Machine-learning estimates, not calculations

{"formula": "β-Si3N4", "sg": "P63/m", "case": "As on N's site next to Sn on Si's site", "xc": "ML-predicted hybrid DFT (HSE06)", "binding energy (positive if they attract) (As_N(+1) + Sn_Si(0) → As_N–Sn_Si(+1)) [eV]": 0.27}
{"formula": "4H-SiC", "case": "cadmium-nitrogen pair (CdSi–NC)", "xc": "ML-estimated hybrid DFT (HSE06)", "remark": "shallow levels aren't counted", "transition level above valence band (+1/0) [eV]": 0.14}